Output of a DFT surrogate for real and hypothetical materials (not calculations)

Crystal; Space group; Case; Theory; Remark; Result
tetragonal MgGeN2; #122; interstitial H atom (H(i)), defect formation energy minimized over growth conditions; ML-r2SCAN with HSE06 band edges; further charges may be stable; ΔHf (EF = E_VBM + Eg/2) 1.31 eV
CaGeO3; Pnma; interstitial H; an ML model of the study of a defect (r2SCAN, against HSE06's band edges); further charges may be stable; defect formation energy for a midgap Fermi level, minimized over the allowed atomic chemical potentials 0.50 eV
rhombohedral MgTiO3; #148; Au at the O position (AuO), defect formation energy minimized over growth conditions; ML-r2SCAN with HSE06 band edges; further charges may be stable; ΔHf (EF = E_VBM + Eg/2) 3.91 eV
tetragonal ZnSnP2; #122; Al at the Sn position (AlSn), defect formation energy minimized over growth conditions; ML-r2SCAN with HSE06 band edges; further charges may be stable; ΔHf (EF = E_VBM + Eg/2) -0.03 eV
Zn3BeSe4; P-43m; interstitial H, in the growth that favours it most; ML-r2SCAN with HSE06 band edges; further charges may be stable; ΔHf (EF = E_VBM + Eg/2) 2.23 eV
Bi2AsS2; C2/m; N on S's site, in the growth that favours it most; ML-r2SCAN+rVV10 with HSE06 band edges; further charges may be stable; ΔHf (EF = E_VBM + Eg/2) 2.48 eV
rhombohedral CaCu2SnGeTe4; #160; Ge monovacancy (VGe), defect formation energy minimized over growth conditions; ML-r2SCAN+rVV10 with HSE06 band edges; further charges may be stable; ΔHf (EF = E_VBM + Eg/2) -0.40 eV
cubic ordered InAs0.25P0.75; #215; Si at the P position (SiP), defect formation energy minimized over growth conditions; ML-r2SCAN+rVV10 with HSE06 band edges; further charges may be stable; ΔHf (EF = E_VBM + Eg/2) 0.99 eV
Sr2CaP2; Ibam; La on Sr's site, in the growth that favours it most; ML-r2SCAN+rVV10 with HSE06 band edges; further charges may be stable; ΔHf (EF = E_VBM + Eg/2) 0.29 eV
layered perovskite Ca3Ti2O7; -; F at the O position (FO); an ML model of the study of a defect (r2SCAN, against HSE06's band edges); further charges may be stable; defect formation energy for a midgap Fermi level, minimized over the allowed atomic chemical potentials -1.95 eV
tetragonal Mg4HfN4; #82; Ta at the Hf position (TaHf), defect formation energy minimized over growth conditions; ML-r2SCAN with HSE06 band edges; further charges may be stable; ΔHf (EF = E_VBM + Eg/2) -0.92 eV
orthorhombic Sr2GaAlSe5; #36; Mg at the Al position (MgAl), defect formation energy minimized over growth conditions; ML-r2SCAN+rVV10 with HSE06 band edges; further charges may be stable; ΔHf (EF = E_VBM + Eg/2) -0.10 eV
GeAsSe; C2/m; N on Se's site, in the growth that favours it most; ML-r2SCAN+rVV10 with HSE06 band edges; further charges may be stable; ΔHf (EF = E_VBM + Eg/2) 2.84 eV
Ca4Cd3HgTe8; R3m; Te vacancy, in the growth that favours it most; ML-r2SCAN+rVV10 with HSE06 band edges; further charges may be stable; ΔHf (EF = E_VBM + Eg/2) 1.84 eV
hexagonal InAs; #186; native As interstitial (As(i)), defect formation energy minimized over growth conditions; ML-r2SCAN+rVV10 with HSE06 band edges; further charges may be stable; ΔHf (EF = E_VBM + Eg/2) 2.43 eV
monoclinic RhAlAs; #14; S at the As position (SAs), defect formation energy minimized over growth conditions; ML-r2SCAN with HSE06 band edges; further charges may be stable; ΔHf (EF = E_VBM + Eg/2) 0.81 eV
triclinic In7LuO12; #2; Lu-on-In antisite defect (LuIn), defect formation energy minimized over growth conditions; ML-r2SCAN with HSE06 band edges; further charges may be stable; ΔHf (EF = E_VBM + Eg/2) 0.20 eV
CdSiP2; I-42d; Sn on P's site, in the growth that favours it most; ML-r2SCAN with HSE06 band edges; further charges may be stable; ΔHf (EF = E_VBM + Eg/2) 1.60 eV
tetragonal CuMg2InS4; #121; Ge at the S position (GeS), defect formation energy minimized over growth conditions; ML-r2SCAN with HSE06 band edges; further charges may be stable; ΔHf (EF = E_VBM + Eg/2) 2.99 eV
YB3O6; Ibam; B vacancy, in the growth that favours it most; ML-r2SCAN with HSE06 band edges; further charges may be stable; ΔHf (EF = E_VBM + Eg/2) 1.64 eV
cryolite-type Na3ScF6; -; O at the F position (OF), defect formation energy minimized over growth conditions; ML-r2SCAN with HSE06 band edges; further charges may be stable; ΔHf (EF = E_VBM + Eg/2) 1.42 eV
CaIn2Se4; Cccm; La on Ca's site, in the growth that favours it most; ML-r2SCAN with HSE06 band edges; further charges may be stable; ΔHf (EF = E_VBM + Eg/2) -0.23 eV
WS2; P63/mmc; N on S's site; an ML model of the study of a defect (r2SCAN+rVV10, against HSE06's band edges); further charges may be stable; defect formation energy for a midgap Fermi level, minimized over the allowed atomic chemical potentials 0.86 eV
orthorhombic Cs2K2PdTe2Cl2; #65; interstitial H atom (H(i)); an ML model of the study of a defect (r2SCAN+rVV10, against HSE06's band edges); further charges may be stable; defect formation energy for a midgap Fermi level, minimized over the allowed atomic chemical potentials 1.80 eV